Machine-learning estimates, not calculations

We ran ML-estimated DFT-HSE06 on F on S's site next to Se on S's site in 2H-MoS2 in P63/mmc and found that its binding energy E_b (neutral defects, positive = bound) is 0.05 eV.
When a Zr_Hf-Cr_i pair in ferroelectric orthorhombic hafnium oxide is calculated with surrogate DFT-HSE06 (remark: shallow levels aren't counted), the (+/2+) CTL above the VBM is 3.01 eV.
When a N_Si-S_C pair in 4H-silicon carbide is calculated with ML-DFT-HSE06, the binding energy E_b (N_Si^× + S_C^•• ⇌ (N_Si-S_C)^••, positive = bound) is 1.25 eV.
We ran ML-predicted DFT-r2SCAN on interstitial Co (Co_i) diffusion in hexagonal boron nitride in P63/mmc, #194 (neutral charge state) and found that its migration barrier is 0.17 eV.
When a La_Ga-Li_Ga pair in zinc blende gallium antimonide in F-43m, #216 is calculated with surrogate DFT-HSE06, the binding energy E_b (La_Ga^× + Li_Ga′′ ⇌ (La_Ga-Li_Ga)′′, positive = bound) is 0.07 eV.
We ran ML-predicted DFT-HSE06 on a V_In-Cl_i pair in zinc blende indium phosphide and found that its binding energy E_b (V_In′′ + Cl_i^• ⇌ (V_In-Cl_i)′, positive = bound) is 2.08 eV.
When a Fe_Al-C_i pair in wurtzite aluminum nitride in P63mc, #186 is calculated with ML-estimated DFT-HSE06, the binding energy E_b (Fe_Al^× + C_i^× ⇌ (Fe_Al-C_i)^×, positive = bound) is 1.06 eV.
We ran ML-predicted DFT-HSE06 on a Lu_Ga-Ga_i pair in wurtzite gallium nitride and found that its binding energy E_b (neutral defects, positive = bound) is 0.39 eV.
When P on Al's site next to W on Al's site in α-Al2O3 in R-3c is calculated with ML-predicted DFT-HSE06, the binding energy E_b (P_Al^•• + W_Al^•• ⇌ (P_Al-W_Al)^••••, positive = bound) is -1.34 eV.
We ran ML-estimated DFT-HSE06 on a Fe_Si-K_i pair in alpha-quartz silica in P3221, #154 (remark: shallow levels aren't counted) and found that its (2−/0) CTL above the VBM is 7.2 eV.
We ran ML-estimated DFT-HSE06 on a Cl_O-S_O pair in α-quartz germanium dioxide in P3121, #152 (remark: shallow levels aren't counted) and found that its (2+/3+) CTL above the VBM is 0.81 eV.
When a Sn_Mg-Sn_Mg pair in periclase (magnesium oxide) is calculated with estimated DFT-HSE06, the binding energy E_b (Sn_Mg′ + Sn_Mg^× ⇌ (Sn_Mg-Sn_Mg)′, positive = bound) is 0.5 eV.
When a Lu_Zr-Nb_Zr pair in m-zirconia is calculated with ML-DFT-HSE06, the binding energy E_b (neutral defects, positive = bound) is 3.57 eV.
When an Al_La-Si_La pair in hexagonal lanthanum oxide is calculated with estimated DFT-HSE06 (remark: shallow levels aren't counted), the (+/2+) CTL above the VBM is 0.67 eV.
When C on O's site next to S on O's site in rutile SnO2 in P42/mnm is calculated with ML-predicted DFT-HSE06, the binding energy E_b (C_O^× + S_O^× ⇌ (C_O-S_O)^×, positive = bound) is 1.26 eV.
When a Be_Ga-La_Zn pair in monoclinic IGZO in P2/m, #10 (an ordered alloy) is calculated with ML-estimated DFT-HSE06 (remark: shallow levels aren't counted), the (0/+) CTL above the VBM is 0.51 eV.
When Hf migration by the vacancy mechanism in Co in P63/mmc (hcp, on Co's site, paired with a vacancy of Co) is calculated with surrogate DFT-r2SCAN, the migration barrier is 1.05 eV.
We ran surrogate DFT-HSE06 on a Zn_Sn-Cr_i pair in romarchite (tin monoxide) and found that its binding energy E_b (Zn_Sn′ + Cr_i^• ⇌ (Zn_Sn-Cr_i)^×, positive = bound) is 1.79 eV.
We ran ML-DFT-HSE06 on a Fe_Ti-V_O pair in rutile (titanium dioxide) and found that its binding energy E_b (neutral defects, positive = bound) is 2.59 eV.
We ran surrogate DFT-HSE06 on C on O's site next to interstitial Li in wurtzite ZnO in P63mc (remark: shallow levels aren't counted) and found that its (3+/5+) CTL above the VBM is 0.07 eV.
We ran ML-estimated DFT-HSE06 on an Al_Zn-O_i pair in zinc blende ZnSe in F-43m, #216 and found that its binding energy E_b (Fermi level at the conduction band minimum, positive = bound) is 0.29 eV.
We ran ML-estimated DFT-HSE06 on a Lu_Ga-Mo_Ga pair in monoclinic gallium oxide and found that its binding energy E_b (neutral defects, positive = bound) is 0.06 eV.
We ran ML-estimated DFT-HSE06 on a B_Si-Ni_Si pair in diamond cubic silicon in Fd-3m, #227 (remark: shallow levels aren't counted) and found that its (0/+) CTL below the CBM is 0.86 eV.
We ran estimated DFT-HSE06 on a Cu_Ca-H_i pair in fluorite calcium fluoride and found that its binding energy E_b (Cu_Ca′ + H_i^• ⇌ (Cu_Ca-H_i)^×, positive = bound) is 1.49 eV.